These calculated values have been blurred a little, so none is exact

compound, space group, case, functional, remark, result
HfO2, Pca21, "diffusion of interstitial zirconium, polar orthorhombic, doubly positive, unpaired electrons: 2", approximate HSE06, "The search reached its limit of time before it had tried every likely hop, so a lower path is likelier than usual; r2SCAN's barrier changed by +0.51 eV from the smaller supercell to the larger, so it may not be converged in the cell's size; If the spin changes on the way, to 0 unpaired electrons, the barrier in r2SCAN could be as low as 2.00 eV; If the spin changes on the way, to 0 unpaired electrons, the barrier in HSE06 could be as low as 2.05 eV", migration barrier (within the (0 1 0) plane) 2.97 eV
3C-SiC, F-43m, defect pair of a phosphorus dopant on a silicon site and a missing silicon atom (P_Si–v_Si), approximate HSE06, P_Si–v_Si can rearrange into a lower defect; v_Si can rearrange into a lower defect, binding energy (positive if they attract) (P_Si(+1) + v_Si(-1) → P_Si–v_Si(0)) 0.64 eV
alpha-GaN, -, defect pair of a germanium dopant on a gallium site and a tin dopant on a gallium site (Ge_Ga–Sn_Ga), approximate HSE06, -, binding energy (positive if they attract) (Fermi level at mid-gap) -0.22 eV
alpha-Al2O3, -, defect pair of a zirconium dopant on an aluminum site and a zirconium dopant on an aluminum site (Zr_Al–Zr_Al), approximate HSE06, -, transition level below conduction band (+2/+1) 3.23 eV
HfZrO4, Pc, "Sc on Hf's site next to Ti on Hf's site, an ordered alloy", approximate HSE06, the host may rearrange around Sc_Hf–Ti_Hf(+1); the host may rearrange around Sc_Hf–Ti_Hf(+2), transition level above valence band (+2/+1) 0.6 eV
baddeleyite (ZrO2), -, defect pair of a chlorine dopant on an oxygen site and a silicon dopant on a zirconium site (Cl_O–Si_Zr), approximate HSE06, Cl_O–Si_Zr(+5) can rearrange into a lower defect; Cl_O–Si_Zr(+5) may not be converged; the host may rearrange around Cl_O–Si_Zr(+3); the host may rearrange around Cl_O–Si_Zr(+5), transition level above valence band (+5/+3) 0.44 eV